Rough figures, taken from calculations and perturbed at random.

The entry for migration of the Ru_{Ni}–V_{Ni} pair in fluorite-type NiSi2 (remark: The final single points moved r2SCAN's barrier by +0.33 eV, so it depends on the k-points, or on which electronic state a run finds; In r2SCAN the search met a form with two or more host atoms on other elements' sites, 2.3 eV under the path's top; The r2SCAN search in 96 sites also met a path whose top is at only about 3.0 eV) records the approximate DFT-r2SCAN maximum E_saddle among steps that move the dopant as 4.2 eV.
Property: energy of segregation to the interface from within InP; system: Ge substituting for Al or In at the In0.5Al0.5As/InP(001) interface (0.72 x 10^14 cm^-2); approximate DFT-r2SCAN value: 0.00 eV.
The approximate HSE06 + SOC value of the conduction band offset (Zn0.875Mg0.125S0.6875Te0.3125 relative to Zn0.875Mg0.125Se0.9375Te0.0625) for Zn0.875Mg0.125Se0.9375Te0.0625/Zn0.875Mg0.125S0.6875Te0.3125 on GaAs(001) is -0.1 eV.
Q: What is the approximate DFT-HSE06 maximum E_saddle among steps that move the dopant for migration of the Cl_{S}–V_{S} pair in bulk 2H-MoS2 (charge state +1) (remark: In r2SCAN, at the highest saddle, a mostly empty level lies below the host's valence edge, so the defect may not quite hold this charge there)? A: 3.38 eV.
We consider a Ti–Si defect pair (Ti_{Si}–Si_{N}) in beta-Si3N4, for which the approximate DFT-HSE06 E_b for (Si_{N}-Ti_{Si})^+ from Si_{N}^+ + Ti_{Si}^0 (positive if bound) is about 0.34 eV.
At the approximate DFT-HSE06 level, the trap level E_t − E_v (+/0) for Cu on the Zn site (Cu_{Zn}) in B4 ZnO is 0.48 eV.
For N on O's site next to N on O's site in ZrSiO4 (I41/amd), approximate PBE0 gives the trap level E_t − E_v (0/2-) as about 4.29 eV.
For a system consisting of migration of the F_{O}–V_{O} pair in monoclinic ZrO2 (charge state +1), the approximate DFT-r2SCAN upper limit of the migration energy for three-dimensional diffusion is about 2.85 eV.
The predicted segregation energy from bulk Si for the Si0.5Ge0.5/Si(001) heterostructure with an interfacial Ge or Si atom replaced by Te (1.69 x 10^14 cm^-2) (remark: the alloy is an ordered stand-in), using approximate DFT-r2SCAN, is about 0.00 eV.
According to approximate DFT-r2SCAN, the energy of segregation to the interface from within Si0.5Ge0.5 for Se in place of Ge or Si at the interface of Si0.5Ge0.5 on Ge(001) (1.55×10¹⁴ per cm²) (remark: the alloy is an ordered stand-in) equals about 0.07 eV.
What does approximate r²SCAN+rVV10 with HSE06 band edges give for the conduction band offset (BiVO4 relative to SnS2) of a monoclinic BiVO4(110)/SnS2(0001) junction? about 2.1 eV.
For a vacancy–Hf defect pair (V_{O}–Hf_{Al}) in θ-Al2O3 (C2/m) (remark: Hf_Al–v_O(+3) has rearranged away from the named sites), the trap level E_t − E_v (3+/+) expected from approximate DFT-r2SCAN is 2.10 eV.
